CaLaCu$_{3}$Si (Cmmm) by ML-r2SCAN meta-GGA => B/G ratio 2.57
ScAu2Al2 (C2/m) by ML-r2SCAN meta-GGA => B/G ratio 2.65
SrPdAlSb$_{2}$ (P4/nmm) by ML-r2SCAN meta-GGA => B/G ratio 2.94
Ta$_{4}$WS$_{8}$ (P6$_{3}$/mmc) by ML-r2SCAN meta-GGA => B/G ratio 1.35
SrTe$_{2}$ (Imma) by ML-r2SCAN meta-GGA => B/G ratio 1.97
BaSc$_{2}$S$_{4}$ (C2/c) by ML-r2SCAN meta-GGA => B/G ratio 1.90
La$_{3}$Sc$_{3}$Al$_{8}$Zn$_{8}$In$_{2}$ (R3m) by ML-r2SCAN meta-GGA => B/G ratio 1.42
Pt$_{2}$PdGe (Fmmm) by ML-r2SCAN meta-GGA => B/G ratio 4.09
RbIn$_{2}$Cu$_{4}$As$_{2}$N$_{3}$ (Cmcm) by ML-r2SCAN meta-GGA => B/G ratio 2.36
ScTaPd$_{2}$Sn$_{2}$ (Pmn2$_{1}$) by ML-r2SCAN meta-GGA => B/G ratio 2.18
CaLa$_{2}$CoBi (P4/mmm) by ML-r2SCAN+rVV10 => B/G ratio 1.67
NbCrW2C3 (P1) by ML-r2SCAN meta-GGA => B/G ratio 1.63